Surrogate-model predictions

Ti(0001)/LiTaO3(10−10) interface | ML-predicted r2SCAN+rVV10 (remark: this method failed a lab check: a work of adhesion's change between two substrates) | work of separation: 2.76 J/m2
Mn5Si3-type Y5Si3(0001)/B2 TbZn(111) junction | ML-predicted r2SCAN+rVV10 | work of separation: 2.6 J/m2
AlB2-type ThNi2(10-10)/antifluorite Rh2P(111) junction | ML-predicted r2SCAN+rVV10 | work of separation: 3.4 J/m2
Zr(0001) on Pd2Si(0001) (Fe2P structure) | ML-predicted r2SCAN+rVV10 (remark: this method has passed no lab check, and failed one on pairs that react) | work of separation: 3.8 J/m2